Estimated by a model fitted to DFT

{"compound": "rutile GeO2", "system": "Co_i with charge +2", "method": "surrogate r2SCAN", "migration barrier [eV]": 0.49}
{"compound": "Au", "space_group": "Fm-3m", "system": "Cl_Au bound to a nearest-neighbour Au vacancy, fcc", "method": "ML-estimated r2SCAN", "rate-limiting migration barrier [eV]": 0.48}
{"compound": "HfSiO4", "system": "diffusing Cd interstitials [+2], zircon-type", "method": "ML-predicted r2SCAN", "activation energy for migration [eV]": 0.14}
{"compound": "diamond", "system": "As_int carrying total charge +1", "method": "ML-estimated HSE06", "migration barrier [eV]": 4.58}
{"compound": "ZnTe", "space_group": "F-43m", "system": "Fe_Zn + V_Zn complex, q = -1, zinc-blende", "method": "estimated r2SCAN", "rate-limiting migration barrier [eV]": 1.23}
{"compound": "BeO", "space_group": "P63mc", "system": "vacancy-mediated Ga diffusion, wurtzite, on Be's site, paired with a vacancy of Be, charge -1", "method": "surrogate r2SCAN", "migration barrier [eV]": 2.03}
{"compound": "c-BAs", "system": "Nb_B-Si_As complex", "method": "ML-predicted HSE06", "remark": "shallow levels aren't counted", "position of the 0/-1 level above the VBM [eV]": 1.67}
{"compound": "InGaZnO4", "space_group": "P2/m", "system": "Zr_Zn-Li_i pair, an ordered alloy", "method": "estimated HSE06", "binding energy (positive if they attract) (between neutral defects) [eV]": -0.6}
{"compound": "monoclinic ZrO2", "space_group": "P21/c", "system": "C_Zr-Fe_i complex", "method": "estimated HSE06", "remark": "shallow levels aren't counted", "ε(-2/-3) − E_V [eV]": 4.7}
{"compound": "GaN", "space_group": "P63mc", "system": "Mn migration by the interstitial mechanism, wurtzite, charge +3", "method": "ML-predicted r2SCAN", "long-range migration barrier [eV]": 1.29}
{"compound": "hexagonal La2O3", "space_group": "P-3m1", "system": "C-on-La substitution paired with C on the La sublattice at nearest-neighbour distance", "method": "estimated HSE06", "binding energy (positive if they attract) (C_La(-3) + C_La(-1) → C_La–C_La(-4)) [eV]": 2.57}
{"compound": "4H-SiC", "system": "Sc-on-Si substitution in the first coordination shell of a single Te atom replacing C", "method": "ML-estimated HSE06", "binding energy (attraction positive) for Sc_Si(-1) + Te_C(+2) → Sc_Si–Te_C(+1) [eV]": 1.41}
{"compound": "TaC", "space_group": "Fm-3m", "system": "vacancy-mediated Mn diffusion, rock-salt, on C's site, paired with a vacancy of C", "method": "ML-predicted r2SCAN", "activation energy for migration [eV]": 4.15}
{"compound": "silicon", "system": "gold substituting for silicon paired with a chlorine interstitial", "method": "ML-predicted HSE06", "remark": "shallow levels aren't counted", "position of the +1/0 level above the VBM [eV]": 0.28}
{"compound": "WS2", "space_group": "P63/mmc", "system": "interstitial As in charge state +1, bulk 2H", "method": "ML-estimated HSE06", "rate-limiting migration barrier [eV]": 0.87}
{"compound": "Al2O3", "space_group": "C2/m", "system": "+6 state of Mo interstitial, θ-phase", "method": "estimated r2SCAN", "migration barrier [eV]": 2.54}
{"compound": "HfZrO4", "space_group": "Pc", "system": "1NN complex of the Fe_Zr substitutional defect with Mg at a site normally held by Hf, an ordered alloy", "method": "ML-predicted HSE06", "binding energy (attraction positive) for Fe_Zr(+1) + Mg_Hf(0) → Fe_Zr–Mg_Hf(+1) [eV]": 0.67}
{"compound": "SrTiO3", "system": "interstitial N atom in the +1 charge state, tetragonal", "method": "surrogate r2SCAN", "long-range migration barrier [eV]": 1.11}
{"compound": "SiGe, ordered as zinc blende (the real alloy is random)", "system": "O_Si-V_Ge complex", "method": "ML-estimated HSE06", "energy released by the reaction O_Si(0) + v_Ge(-1) → O_Si–v_Ge(-1) [eV]": 2.55}
{"compound": "zinc-blende ZnSe", "system": "Te atom at an interstitial site in charge state 0", "method": "estimated r2SCAN", "migration barrier [eV]": 0.66}
{"compound": "β-Si3N4", "system": "Ta_Si substitution beside scandium at a silicon site", "method": "ML-estimated HSE06", "binding energy (positive if they attract) (Sc_Si(-1) + Ta_Si(+1) → Sc_Si–Ta_Si(0)) [eV]": 0.73}
{"compound": "wurtzite ZnO", "space_group": "P63mc", "system": "Li at a site normally held by Zn and one Mn atom in an interstitial position side by side", "method": "ML-estimated HSE06", "binding energy for Li_Zn(-1) + Mn_i(+1) → Li_Zn–Mn_i(0) [eV]": 1.15}
{"compound": "ceria (CeO2)", "space_group": "Fm-3m", "system": "substitutional Ge on the Ce site and the C_O substitutional defect side by side", "method": "ML-HSE06", "binding energy (attraction positive) for C_O(0) + Ge_Ce(0) → C_O–Ge_Ce(0) [eV]": 1.8}
{"compound": "baddeleyite-type HfO2", "system": "single Li interstitial immediately neighbouring interstitial O", "method": "estimated HSE06", "reaction energy gain for Li_i(+1) + O_i(0) → Li_i–O_i(+1) [eV]": 0.25}
{"compound": "zinc-blende InP", "system": "nearest-neighbour pair of Li at an interstitial site and one Y atom in place of a host In atom", "method": "ML-estimated HSE06", "complex binding energy for total charge +1 [eV]": 0.06}
{"compound": "cubic Y2O3", "space_group": "Ia-3", "system": "Be-on-Y substitution directly beside Fe at a site normally held by Y", "method": "estimated HSE06", "binding energy (attraction positive) for Be_Y(+1) + Fe_Y(0) → Be_Y–Fe_Y(+1) [eV]": 0.87}
{"compound": "NiSi", "space_group": "Pnma", "system": "vacancy-mediated Li_Si (V_Si partner), orthorhombic", "method": "estimated r2SCAN", "migration barrier [eV]": 1.59}
{"compound": "wurtzite AlN", "system": "Na interstitial in the first coordination shell of a single Re atom replacing Al", "method": "ML-predicted HSE06", "fixed-charge binding energy for Re_Al(-1) + Na_i(+1) + e⁻ → Re_Al–Na_i(-1) [eV]": 1.5}
{"compound": "In0.5Ga0.5As, with In and Ga in alternate (001) planes (the real alloy is mostly random)", "system": "Na on In's site next to interstitial Co", "method": "estimated HSE06", "binding energy, neutral complex from neutral partners [eV]": 1.93}
{"compound": "anatase TiO2", "space_group": "I41/amd", "system": "Fe-on-Ti substitution with the Br-on-O substitution as its nearest neighbour", "method": "surrogate HSE06", "energy gain upon Br_O(+1) + Fe_Ti(0) → Br_O–Fe_Ti(+1) [eV]": 0.29}
{"compound": "α-quartz SiO2", "space_group": "P3221", "system": "Fe at a site normally held by Si and the Si-on-O substitution side by side", "method": "ML-HSE06", "pair binding energy at total charge +3 [eV]": 4.16}
{"compound": "Ge (germanium)", "system": "interstitial Li neighboring interstitial vanadium", "method": "ML-predicted HSE06", "pairing energy for EF at midgap (positive if bound) [eV]": 0.1}